Neural-network predictions for real and hypothetical materials.

crystal & space group & case & method & remark & result \\
\hline
Pd$_{2}$Bi$_{6}$Nb$_{4}$Ca$_{3}$ & #166 & - & ML-DFT-r2SCAN & without LO-TO splitting & highest optical phonon frequency at Γ 228 1/cm \\
NdZnIn2 & Cmcm & - & ML-r2SCAN+rVV10 & - & shear modulus 37.7 GPa \\
amorphous Hf64Lu28Al8 oxide & - & - & ML-r2SCAN+rVV10 & a learned potential made the glass & E 141 GPa \\
a-Al$_{2}$O$_{3}$ with a WNi overlayer & - & - & ML-DFT-r2SCAN & a learned potential made the glass & unrelaxed work of adhesion 1.84 J/m^2 \\
Al$_{2}$Ca$_{4}$Si$_{2}$O$_{11}$ & #5 & Si-site Cu (Cu$_{\mathrm{Si}}$), in the growth that favours it most & ML-r2SCAN with HSE06 band edges & further charges may be stable & formation energy ΔE$_{f}$ with the Fermi level at the center of the bandgap 0.53 eV \\
CaIn2As2 & P63/mmc & - & ML-DFT-r2SCAN & - & ΔE$_{f}$ -0.77 eV/atom \\
TaPb$_{2}$O$_{5}$ & #62 & (100) surface plane, from the bulk band edges & ML-DFT-r2SCAN & - & ionisation energy 5.30 eV \\
La2Pd2Hf & P4/mbm & (201) surface & ML-RPBE & - & energy of adsorption of OH (GGA-RPBE) -2.01 eV \\
NiAl on Ge(111) & - & - & ML-DFT-r2SCAN & - & interface energy 1.05 J/m^2 \\
ordered Sr$_{0.75}$Ca$_{0.25}$O & #65 & O-site N (N$_{\mathrm{O}}$) & ML-DFT-HSE06 & further charges may be stable & (+/0) charge transition level above the VBM 1.02 eV \\
SrZnO$_{2}$ (strontium zinc oxide) & #62 & - & ML-r2SCAN+rVV10 & - & shear modulus 54 GPa \\
palladium(001)/boron arsenide (110) (zinc blende structure) & - & - & ML-r2SCAN+rVV10 with HSE06 band edges & - & Schottky barrier to the conduction band 1.60 eV \\
W$_{2}$ScAgO$_{8}$ & #1 & - & ML-PBE0 & - & static k value 17.8 \\
YAgCl$_{4}$ & #12 & - & ML-r2SCAN+rVV10 & - & electron effective mass 1.03 m_0 \\
Ca2MgTiZnPtO8 & Pnma & - & ML-DFT-r2SCAN & - & K$_{0}$ 157 GPa \\
Fe$_{2}$Te$_{3}$As$_{3}$Ir & #1 & interstitial As (As$_{\mathrm{i}}$), in the growth that favours it most & ML-r2SCAN with HSE06 band edges & further charges may be stable & formation energy ΔE$_{f}$ with the Fermi level at the center of the bandgap 3.13 eV \\